Learned estimates of DFT results for real and hypothetical materials (not calculations).

Compound  Method  Remark  Schottky barrier Φn [eV]
Hf2Ni–InAlP2(001) interface  ML-r²SCAN with HSE06 band edges  this method failed a lab check  1.00
PdSn–Si(111) interface, with interfacial Al  ML-r²SCAN with HSE06 band edges  this method failed a lab check  0.66
HfH2–diamond(111) interface  ML-r²SCAN with HSE06 band edges  this method failed a lab check  4.37
Pt2Te3–ZnO(10-10) interface  ML-r²SCAN with HSE06 band edges  this method failed a lab check  0.66
Ti5Sn3–CdSe(000-1) interface  ML-r²SCAN with HSE06 band edges  this method failed a lab check  0.01
LaB6–InAlAs2(001) interface  ML-r²SCAN with HSE06 band edges  this method failed a lab check  0.41
Er5Ga3 on 3C-SiC(001)  ML-r²SCAN with HSE06 band edges  this method failed a lab check; 4f levels left out  0.37
Hf2Ga on β-Ga2O3(100)  ML-r²SCAN with HSE06 band edges  this method failed a lab check  0.05
YIr on Cd2SeTe(001)  ML-r²SCAN with HSE06 band edges  this method failed a lab check  -0.23
VPd3–α-Ga2O3(0001) interface  ML-r²SCAN with HSE06 band edges  this method failed a lab check  1.00
TiS–SiGe(001) interface  ML-r²SCAN with HSE06 band edges  this method failed a lab check  0.68
Ta3Au–InGaP2(001) interface  ML-r²SCAN with HSE06 band edges  this method failed a lab check  0.78
Pd2B–AlGaN2(10-10) interface  ML-r²SCAN with HSE06 band edges  this method failed a lab check  1.73
Nb3Se4 on Si(001), with segregated In  ML-r²SCAN with HSE06 band edges  this method failed a lab check  0.46
NbRh3–ZnO(000-1) interface  ML-r²SCAN with HSE06 band edges  this method failed a lab check  0.11
NiB–InGaP2(001) interface  ML-r²SCAN with HSE06 band edges  this method failed a lab check  0.86
Mg2Au–β-Ga2O3(100) interface  ML-r²SCAN with HSE06 band edges  this method failed a lab check  0.09
NiGe–GaN(0001) interface  ML-r²SCAN with HSE06 band edges  this method failed a lab check  1.18
Hf5Si3–AlGaN2(0001) interface  ML-r²SCAN with HSE06 band edges  this method failed a lab check  0.71
ZrSi on AlN(0001)  ML-r²SCAN with HSE06 band edges  this method failed a lab check  2.51
CaSi on 4H-SiC(000-1)  ML-r²SCAN with HSE06 band edges  this method failed a lab check  2.42
VAu2–c-BN(001) interface  ML-r²SCAN with HSE06 band edges  this method failed a lab check  3.12
Nb4N5–4H-SiC(000-1) interface  ML-r²SCAN with HSE06 band edges  this method failed a lab check  1.64
TiCu2Al–β-Ga2O3(100) interface  ML-r²SCAN with HSE06 band edges  this method failed a lab check  0.10